All values below are estimates from a machine-learned model of what the named method would give, not calculations or measurements. Some random noise has been added.

In estimated r2SCAN, the relaxed separation energy per unit area associated with Pt(001) on rutile-type TiO2(100) with Mn at a dose of 1.4e15 cm^-2 trapped beneath the film (remark: not checked against measurements) is 1.9 J/m².
The estimated HSE06 defect binding energy (pair and separate parts all uncharged, positive means bound) for a defect pair in θ-Al2O3 with the S interstitial next to a single H atom replacing O is 3.7 eV.
Density functional theory with estimated HSE06 puts the defect binding energy (pair and separate parts all uncharged, positive means bound) for Li occupying one La site and Cu on the La sublattice side by side in rhombohedral LaAlO3 at -0.2 eV.
If you need the pairing energy (isolated neutral defects minus neutral pair, positive if bound) for substitutional Mo on the Ge site as a nearest neighbour of substitutional vanadium on the Ge site in germanium, estimated HSE06 gives 2.0 eV.
As for a substitutional Re atom and B at an interstitial site on neighbouring sites in Ge (Fd-3m) (remark: all defects neutral), the binding energy with estimated HSE06 comes out at 2.5 eV.
Estimated segregation energy (dopant energy at the best interface site minus that inside the semiconductor) for the Cr (bcc)/Si(001) heterointerface hosting As occupying one Si site (remark: an idealized interface) (estimated r2SCAN): about -0.5 eV.
System: Mg(0001)/TiB(210) (FeB structure) with O at an areal density of 10.2 nm^-2 between film and substrate (remark: not checked against measurements); functional: estimated r2SCAN; work of separation (relaxed, with the impurity staying on whichever surface gives the lower energy): 1.00 J/m2.
For the Na interstitial with interstitial vanadium as its nearest neighbour in cuprite Cu2O, the pair binding energy (neutral charge states, negative if unbound) expected from estimated HSE06 is about 1.7 eV.
Turning to the Pt_i defect trapped at a vacancy on the Se sublattice in ZnSe (remark: all defects neutral), the estimated HSE06 binding energy amounts to 3.9 eV.
Question: For In on a host lattice site at the junction of BaGe6 (relaxed from COD 4341768) and Si(110) (remark: an idealized interface), what is the segregation energy per atom (most stable interface position minus a position inside the semiconductor) in estimated r2SCAN? Answer: -1.9 eV.
In estimated HSE06, the defect binding energy (pair and separate parts all uncharged, positive means bound) associated with zircon, ZrSiO4 containing one Nb atom in an interstitial position and a single Sn atom replacing Zr as nearest neighbours is 1.9 eV.
With estimated r2SCAN, the relaxed work of adhesion for the Co(0001)/Ga2O3(100) (β-gallia structure) interface after the addition of 7.6e14 atoms/cm² of N (remark: not checked against measurements) is about 0.13 J/m2.
If you need the incremental binding energy (separate cluster and interstitial minus the combined complex, all neutral) for the PV cluster in germanium with an interstitial Zn atom attached, estimated HSE06 gives about 4.37 eV.
For C on the Ge sublattice adjacent to a single F interstitial in SiGe (F-43m) (remark: all defects neutral), the estimated HSE06 defect-defect binding energy is 0.94 eV.
We consider rock salt-type NaCl(001) coated with Ta(110), with a sheet density of 6.5e14 Cl atoms per cm² at the boundary (remark: this method failed a lab check: a work of adhesion's change between two substrates), for which the estimated r2SCAN+rVV10 interfacial work of separation (both surfaces relaxed, impurity retained by the one that binds it more strongly) is 0.4 J/m².
The estimated HSE06 data give the neutral-pair binding energy for the Ru_Zn substitutional defect paired with the S monovacancy at nearest-neighbour distance in ZnS as 1.3 eV.
[estimated HSE06] The cumulative binding energy for a complex of one vacancy and one Sn and three Ga on adjoining lattice sites in germanium (remark: all defects neutral) is about 2.4 eV.
